Task: estimate the ML-r2SCAN+rVV10 result for HgZnTe2 [P1] (at 300 K).
Answer: isotopically pure lattice thermal conductivity 0.92 W/(m K)

Task: estimate the ML-r2SCAN+rVV10 result for Mn4Zn9Cd3Te16 [#2] (at 300 K).
Answer: isotopically pure lattice thermal conductivity 4.3 W/(m K)

Q: What does ML-r2SCAN give for SrZn2Al2N4 [#8] (at 300 K)?
A: The isotopically pure lattice thermal conductivity is 9.9 W/(m K).

Task: estimate the ML-r2SCAN+U result for CuRu2O6 [#5] (at 300 K).
Answer: isotopically pure lattice thermal conductivity 11.4 W/(m K)

Task: estimate the ML-r2SCAN+rVV10 result for LiBiTe2 [#166] (at 300 K).
Answer: isotopically pure lattice thermal conductivity 1.06 W/(m K)

Q: What does ML-r2SCAN give for Nb2SiTe4 [#14]?
A: The mean lattice thermal conductivity with one isotope of each element at 300 K by the Boltzmann equation in r2SCAN is 11.5 W/(m K).

Task: estimate the ML-r2SCAN+U result for Ca2VCoO6 [#70] (at 300 K).
Answer: isotopically pure lattice thermal conductivity 4.1 W/(m K)

Task: estimate the ML-r2SCAN result for NdCoTeO6 [#182] (temperature: 300).
Answer: mean lattice thermal conductivity with one isotope of each element at 300 K by the Boltzmann equation in r2SCAN 13.4 W/(m K)

Q: What does ML-r2SCAN+rVV10 give for Mg2Cd2TeSe2S [#160] (at 300 K)?
A: The isotopically pure lattice thermal conductivity is 5.3 W/(m K).

Task: estimate the ML-r2SCAN+rVV10 result for gallium(III) telluride [#9] (temperature: 300).
Answer: mean lattice thermal conductivity with one isotope of each element at 300 K by the Boltzmann equation in r2SCAN 3.3 W/(m K)

Q: What does ML-r2SCAN+rVV10 give for MgLaAgTe2Se [Cmcm] (at 300 K)?
A: The isotopically pure lattice thermal conductivity is 1.14 W/(m K).

Q: What does ML-r2SCAN give for SrCaSn [#62] (at 300 K)?
A: The isotopically pure lattice thermal conductivity is 2.03 W/(m K).

Task: estimate the ML-r2SCAN result for B4As3P [P-4m2] (temperature: 300).
Answer: mean lattice thermal conductivity with one isotope of each element at 300 K by the Boltzmann equation in r2SCAN 323 W/(m K)

Q: What does ML-r2SCAN give for Sr3LaAs3 [#198] (at 300 K)?
A: The isotopically pure lattice thermal conductivity is 1.43 W/(m K).

Q: What does ML-r2SCAN+rVV10 give for AgAlOS [#9]?
A: The mean lattice thermal conductivity with one isotope of each element at 300 K by the Boltzmann equation in r2SCAN is 1.23 W/(m K).

Q: What does ML-r2SCAN give for YRhMoO6 [I4mm] (at 300 K)?
A: The isotopically pure lattice thermal conductivity is 6.3 W/(m K).